Machine-learning estimates, not calculations

[estimated r²SCAN+rVV10] P63/mmc Ti3Al (0001) deposited on Fm-3m SrCl2 (111) (remark: this method failed a lab check: work of separation): work per unit area to separate the interface into two free surfaces = 0.7 J m⁻²
[estimated r²SCAN+rVV10] Fd-3m C (110) deposited on P42/mnm MgH2 (100): work per unit area to separate the interface into two free surfaces = 3.8 J m⁻²
[estimated r²SCAN+rVV10] R-3m KLuS2(10-14) on P212121 BaSiO3(001): work per unit area to separate the interface into two free surfaces = 0.7 J m⁻²
[estimated r²SCAN+rVV10] Pm-3m ScPt3 (100) deposited on Fm-3m Ir (111): work per unit area to separate the interface into two free surfaces = 4.5 J m⁻²
[estimated r²SCAN+rVV10] P63/mmc TiSe (10-10) deposited on I41md NbP (001): work per unit area to separate the interface into two free surfaces = 3.2 J m⁻²
[estimated r²SCAN+rVV10] TiAl (101)/NaCl (001) (rock salt type) (remark: this method failed a lab check: a work of adhesion's change between two substrates): reversible work per unit area to separate the interface into two free surfaces = 0.4 J m⁻²
[estimated r²SCAN+rVV10] Fm-3m CoSi2(111) on Fd-3m Ag2MoO4(111) (remark: this method failed a lab check: work of separation): work per unit area to separate the interface into two free surfaces = 1.5 J m⁻²
[estimated r²SCAN+rVV10] P63/mmc MnSb (10-10) deposited on Fd-3m Bi2Ir2O7 (110): work per unit area to separate the interface into two free surfaces = 2 J m⁻²